Machine-learning estimates, not calculations

When a rhombohedral RbTmO<sub>2</sub> (10-14)/tetragonal SrMoO<sub>4</sub> (112) junction is calculated with ML-r2SCAN+rVV10, the separation work is 0.8 J m⁻². We ran ML-r2SCAN+rVV10 on a hexagonal BeO (10-10)/thortveitite-type In<sub>2</sub>Si<sub>2</sub>O<sub>7</sub> (010) junction and found that its separation work is 0.9 J m⁻². When a bcc Mo (110)/cubic YH<sub>2</sub> (110) junction is calculated with ML-r2SCAN+rVV10, the separation work is 2.3 J m⁻². When a hexagonal CrSi<sub>2</sub> (10-10)/trigonal Te (10-10) junction is calculated with ML-r2SCAN+rVV10, the separation work is 1.8 J m⁻². We ran ML-r2SCAN+rVV10 on a hexagonal ScTe (10-11)/cubic LuPd (110) junction and found that its separation work is 1.6 J m⁻². We ran ML-r2SCAN+rVV10 on a B20 PdGa (100)/bcc Na (100) junction and found that its separation work is 1.3 J m⁻². We ran ML-r2SCAN+rVV10 on a monoclinic Ni<sub>3</sub>Sn<sub>4</sub> (001)/cubic Rb<sub>2</sub>TeCl<sub>6</sub> (110) junction (remark: this method failed a lab check: work of separation) and found that its separation work is 0.4 J m⁻². When a rhombohedral Ni<sub>3</sub>Se<sub>2</sub> (10-11)/tetragonal Nb<sub>21</sub>S<sub>8</sub> (110) junction is calculated with ML-r2SCAN+rVV10, the separation work is 3.2 J m⁻².